Approximate values from a learned model for known or invented materials

ML-r²SCAN gives amorphous zirconia covered by AlBa, with 7 O/nm² at the interface (remark: a learned potential made the glass; this method failed a lab check) an effective work function (EWF) of 3.53 eV.
ML-r²SCAN predicts that amorphous hafnium oxide covered by AlTa (remark: a learned potential made the glass; this method failed a lab check) has an effective work function (EWF) of 3.58 eV.